A fitted model's guesses for real and hypothetical materials

CuC3N3H4Br (P-1) was studied in ML-r2SCAN+rVV10, where its electron effective mass equals 3.5 mₑ.
Within ML-r2SCAN+rVV10, P6222 NbSi2(0001) on P21/m TiS3(001) (remark: this method failed a lab check) is found to have a W_sep of 1.43 J m⁻².
Within ML-r2SCAN+rVV10, trigonal SrZn2P2(0001)/cubic CeO2(111) (remark: this method failed a lab check) is found to have a W_sep of 0.94 J m⁻².
SrBaMgP2 (Cmc21) was studied in ML-r2SCAN+rVV10, where its lattice contribution to the thermal conductivity at 300 K (directional average, single isotope per element, r2SCAN + BTE) equals 2.76 W/m·K.
The (110) surface of C9H17NO4 (P21) (from the bulk band edges) was studied in ML-r2SCAN, where its ionization energy equals 6.16 eV.
Within ML-r2SCAN, a-Se-Si-Sb (24 at.% Si and 6 at.% Sb, balance Se) (remark: a learned potential made the glass) is found to have a zero-frequency dielectric constant of 7.45.
Within ML-r2SCAN+rVV10 with HSE06 band edges, a TaN(10-11) (P-6m2)/cubic BeTe(100) Schottky contact, lattice match 2 (remark: this method failed a lab check) is found to have an electron Schottky barrier of 1.54 eV.
Cr3Cu9Pd15O5 (C2/m) was studied in ML-r2SCAN+U, where its modulus of elasticity in shear equals 48.2 GPa.
hexagonal Hf(0001)/orthorhombic ZrSi2(001) was studied in ML-r2SCAN+rVV10 (remark: this method failed a lab check), where its W_sep equals 3.75 J m⁻².
AuZnBi (I213) was studied in ML-r2SCAN+rVV10, where its formation energy equals -0.02 eV per atom.
Ag2HgZrS4 (I-42m) was studied in ML-r2SCAN+rVV10, where its effective mass of a hole (m*_h) equals 1.27 mₑ.
amorphous Si44Al33Hf23 oxynitride with 20% N was studied in ML-r2SCAN+rVV10 (remark: a learned potential made the glass), where its Young's modulus of elasticity equals 130 GPa.
Within ML-r2SCAN, La2FeIrSn4 (Amm2) is found to have a predicted VBM–CBM gap of 0.00 eV.
Within ML-HSE06 with spin–orbit coupling, Ge/In0.5Al0.25Ga0.25As0.25P0.75 on GaAs(001) (remark: this method failed a lab check) is found to have an electron barrier from Ge into In0.5Al0.25Ga0.25As0.25P0.75 of 0.22 eV.
Tl2SiOS2 (P21/m) was studied in ML-r2SCAN+rVV10, where its formation energy equals -1.14 eV per atom.
A neutral Mg vacancy defect in Mg3HgTe4 (P-43m) (Mg-rich growth conditions) was studied in ML-r2SCAN+rVV10, where its energy of formation equals 4.04 eV.
Within ML-r2SCAN on a learned potential's paths, Sc diffusion via vacancies in Sc6Ga5 (I4) (path: the easiest) is found to have a diffusion barrier of 0.80 eV.
Within ML-HSE06, YLiGeTe3 (P21/m) is found to have a predicted VBM–CBM gap of 1.46 eV.
The (21-31) surface plane of La3Ir2 (R-3) was studied in ML-r2SCAN, where its work function φ equals 2.75 eV.
The (001) surface plane of NaSr2O (Cmme) was studied in ML-r2SCAN, where its work function φ equals 2.72 eV.
Within ML-r2SCAN, a neutral O vacancy defect in NaScO2 (R-3m) (O-rich growth conditions) is found to have an energy of formation of 7.25 eV.
CdReF6 (C2/m) was studied in ML-r2SCAN+rVV10, where its electron effective mass equals 5.9 mₑ.
cubic Au(100)/orthorhombic CaSnO3(010) was studied in ML-r2SCAN+rVV10 (remark: this method failed a lab check), where its W_sep equals 1.31 J m⁻².
Within ML-r2SCAN+rVV10, Y2Mg3P4 (P-3m1) is found to have a modulus of elasticity in shear of 50 GPa.
Within ML-r2SCAN+rVV10, the (01-11) surface plane of HgBS (P-3m1) is found to have a work function φ of 4.82 eV.
a-S-Si-Se (27 at.% Si and 5 at.% Se, balance S) was studied in ML-r2SCAN with HSE06's shift (remark: a learned potential made the glass; this method failed a lab check), where its predicted Tauc bandgap E_g equals 3.00 eV.
Within ML-r2SCAN with HSE06 band edges, a Zn dopant on a S site in silver copper sulfide (Pnma) (at the allowed chemical potentials that minimize its formation energy) (remark: further charges may be stable) is found to have a defect formation enthalpy with the Fermi energy at midgap of 2.48 eV.
Within ML-HSE06, H at an interstitial site in NaAu(IO3)4 (P1) (remark: further charges may be stable) is found to have a (0/1+) CTL above the VBM of 2.57 eV.
Within ML-r2SCAN, the (100) surface of Cd2In2O5 (Ima2) is found to have an ionization energy of 5.86 eV.
A pair of Am_Cs and Cs_Am antisite defects in Cs2AmO4 (I4/mmm) (charge: 0) was studied in ML-r2SCAN, where its ΔE for site exchange of a nearby atom pair equals 3.39 eV.
The (112) surface plane of BaGd2CdO5 (I4/mcm) (from the bulk band edges) was studied in ML-HSE06, where its ionization energy equals 5.38 eV.
Within ML-r2SCAN+rVV10 with HSE06 band edges, the hexagonal CdSe(11-20)/tetragonal BaTiO3(210) interface is found to have a hole barrier from CdSe into BaTiO3 of 1.31 eV.